{"formula": "SnPd5Mn2", "sg": "#65", "case": "one palladium and one tin atom with their lattice sites swapped, charge: 0", "xc": "ML-r2SCAN", "site-exchange energy for two neighboring atoms [eV]": 1.1}
{"formula": "Pd2Sr5O9", "sg": "#150", "case": "one strontium and one palladium atom with their lattice sites swapped, charge: 0", "xc": "ML-r2SCAN", "site-exchange energy for two neighboring atoms [eV]": 3.3}
{"formula": "Sc3AsS2", "sg": "#12", "case": "one scandium and one arsenic atom with their lattice sites swapped, charge: 0", "xc": "ML-r2SCAN", "site-exchange energy for two neighboring atoms [eV]": 6.8}
{"formula": "Au2BaSiS4", "sg": "#20", "case": "one sulfur and one silicon atom with their lattice sites swapped, charge: 0", "xc": "ML-r²SCAN+rVV10", "site-exchange energy for two neighboring atoms [eV]": 5.6}
{"formula": "Ac2NiO4", "sg": "#62", "case": "one nickel and one actinium atom with their lattice sites swapped, charge: 0", "xc": "ML-r2SCAN", "site-exchange energy for two neighboring atoms [eV]": 3.6}
{"formula": "Mg2Cd3Se5", "sg": "I-4m2", "case": "Cd and Se on each other's sites, charge: 0", "xc": "ML-r²SCAN+rVV10", "site-exchange energy for two neighboring atoms [eV]": 4.9}
{"formula": "Co7Cr21TiN10", "sg": "#115", "case": "one chromium and one cobalt atom with their lattice sites swapped, charge: 0", "xc": "ML-r2SCAN", "site-exchange energy for two neighboring atoms [eV]": 0.8}
{"formula": "Sr8HfTi7O24", "sg": "I41md", "case": "Hf and Ti on each other's sites, charge: 0", "xc": "ML-r2SCAN", "site-exchange energy for two neighboring atoms [eV]": -0.1}